Machine-learning estimates, not calculations

CuZn (110)–N-ended Ti₃AlN (111) interface; ML-r²SCAN+rVV10 (remark: this method has passed no lab check, and failed one on pairs that react); interface separation energy: 2.3 J/m^2
Pd₃Sn (111) deposited on tantalum dioxide (110); ML-r²SCAN+rVV10; work of separation per unit area: 1.5 J/m^2
titanium trialuminide (112) deposited on hafnium disilicide (010); ML-r²SCAN+rVV10; work of separation per unit area: 3.63 J/m^2
Pnma Ni2Ge(001) on P-6m2 NbN(10-10); ML-r²SCAN+rVV10; work of separation per unit area: 2.51 J/m^2
Nb₃Si₂ (111) deposited on Cu₂SnTe₃ (121); ML-r²SCAN+rVV10; work of separation per unit area: 2.75 J/m^2
Hf₃AlN (010) deposited on hexagonal boron nitride (0001); ML-r²SCAN+rVV10 (remark: this method failed a lab check: work of separation); work of separation per unit area: 0.39 J/m^2
cubic tantalum nitride (100) deposited on silver aluminum telluride (110); ML-r²SCAN+rVV10 (remark: this method failed a lab check: work of separation); work of separation per unit area: 1.02 J/m^2
Rh(001) on Mo-ended SrMoO3(001) (cubic perovskite structure); ML-r²SCAN+rVV10 (remark: this method has passed no lab check, and failed one on pairs that react); interface separation energy: 3.01 J/m^2
CuPd (110)–gallium phosphate (011̄2) interface; ML-r²SCAN+rVV10 (remark: this method failed a lab check: a work of adhesion's change between two substrates); interface separation energy: 0.83 J/m^2
titanium aluminide (101) deposited on Gd₃GaO₆ (110); ML-r²SCAN+rVV10 (remark: this method failed a lab check: work of separation); work of separation per unit area: 1.56 J/m^2
V₂GaC (0001) deposited on yttrium diboride (101̄1); ML-r²SCAN+rVV10; work of separation per unit area: 3.77 J/m^2
tantalum monoboride (010) deposited on trichromium silicide (111); ML-r²SCAN+rVV10; work of separation per unit area: 5.93 J/m^2
gold (100) deposited on zinc tin phosphide (100); ML-r²SCAN+rVV10 (remark: this method failed a lab check: work of separation); work of separation per unit area: 1.47 J/m^2
dicobalt boride (101) deposited on aluminum fluoride (101̄4); ML-r²SCAN+rVV10 (remark: this method failed a lab check: work of separation); work of separation per unit area: 0.86 J/m^2
Ba₃TiS₅ (001) deposited on strontium disulfide (112); ML-r²SCAN+rVV10; work of separation per unit area: 0.78 J/m^2
Pmmn CuTe(001) on Pm-3m ThTe(110); ML-r²SCAN+rVV10; work of separation per unit area: 1.11 J/m^2
LaPt₂ (100) deposited on lithium hydride (100); ML-r²SCAN+rVV10 (remark: this method failed a lab check: work of separation); work of separation per unit area: 1.46 J/m^2
holmium monotelluride (100) deposited on thallium bismuth sulfide (0001); ML-r²SCAN+rVV10 (remark: this method failed a lab check: work of separation); work of separation per unit area: 0.46 J/m^2
radium (110) deposited on ytterbium (100); ML-r²SCAN+rVV10; work of separation per unit area: 0.9 J/m^2
CaSnF₆ (011̄2) deposited on calcium cyanamide (112̄0); ML-r²SCAN+rVV10; work of separation per unit area: 0.98 J/m^2
NdPdBi (110) deposited on zinc selenide (110); ML-r²SCAN+rVV10; work of separation per unit area: 0.91 J/m^2
InGaP₂ (100) [zincblende (110)] deposited on lithium sulfide (110); ML-r²SCAN+rVV10; work of separation per unit area: 1.22 J/m^2
silver (110) deposited on tetragonal lead titanate (210); ML-r²SCAN+rVV10 (remark: this method failed a lab check: work of separation); work of separation per unit area: 0.98 J/m^2
chromium dioxide (101) deposited on SrGeTeO₆ (112̄0); ML-r²SCAN+rVV10 (remark: this method failed a lab check: work of separation); work of separation per unit area: 2.13 J/m^2
Pnma IrSi(010) on P-6m2 GaSe(0001); ML-r²SCAN+rVV10 (remark: this method failed a lab check: work of separation); work of separation per unit area: 0.62 J/m^2
NbIr₃ (100) deposited on Ba₃GeO (010); ML-r²SCAN+rVV10 (remark: this method failed a lab check: work of separation); work of separation per unit area: 1.71 J/m^2
nickel (001)–MgB-ended magnesium diboride (101̄4) interface; ML-r²SCAN+rVV10 (remark: this method has passed no lab check, and failed one on pairs that react); interface separation energy: 3.67 J/m^2
scandium monogermanide (001) deposited on platinum manganese (001); ML-r²SCAN+rVV10; work of separation per unit area: 3.05 J/m^2
rhodium (111)–Ca-ended calcium titanate (010) interface; ML-r²SCAN+rVV10 (remark: this method failed a lab check: a work of adhesion's change between two substrates); interface separation energy: 1.22 J/m^2
hafnium monosilicide (001) deposited on LiGa (110); ML-r²SCAN+rVV10; work of separation per unit area: 1.93 J/m^2
VRh₃ (110) deposited on CuBSe₂ (101); ML-r²SCAN+rVV10 (remark: this method failed a lab check: work of separation); work of separation per unit area: 2.7 J/m^2
Cmcm ScGe2(010) on Fm-3m Au(111); ML-r²SCAN+rVV10; work of separation per unit area: 2.5 J/m^2